Machine-learning estimates, not calculations

Calculations on the NbN(100) (Fm-3m)/Hf5Ge3(10-10) (P63/mcm) interface with ML-estimated r²SCAN+rVV10 yield an interfacial work of separation of 3.37 J/m2.